Surrogate-model predictions

Q: What does ML-r²SCAN+rVV10 give for Pnma HfSi(110) on Immm Sr2PdO3(001) (remark: this method failed a lab check: work of separation)?
A: The separation work is 1.53 J m-2.

Q: What does ML-r²SCAN+rVV10 give for Fm-3m ScS(100) on P42/ncm AuBr(001) (remark: this method failed a lab check: work of separation)?
A: The separation work is 0.5 J m-2.

Q: What does ML-r²SCAN+rVV10 give for the rhombohedral germanium telluride (112̄0)/orthorhombic TcP₃(100) interface?
A: The separation work is 0.9 J m-2.

Q: What does ML-r²SCAN+rVV10 give for Fm-3m SrCl2(110) on Pm-3m Ca3PN(110)?
A: The separation work is 0.77 J m-2.

Task: estimate the ML-r²SCAN+rVV10 result for the rock-salt terbium arsenide (100)/tetragonal cadmium tin arsenide (100) interface (remark: this method failed a lab check: work of separation).
Answer: separation work 0.52 J m-2

Q: What does ML-r²SCAN+rVV10 give for P-6m2 MoC(10-11) on Fm-3m Pd(100)?
A: The separation work is 4.42 J m-2.

Task: estimate the ML-r²SCAN+rVV10 result for the 413 MAX phase AlTi₄N₃(0001)/hexagonal molybdenum ditelluride (0001) interface (remark: this method failed a lab check: work of separation).
Answer: separation work 1.92 J m-2

Q: What does ML-r²SCAN+rVV10 give for P42/mnm MoO2(100) on Fm-3m AgCl(110) (remark: this method failed a lab check: work of separation)?
A: The separation work is 0.44 J m-2.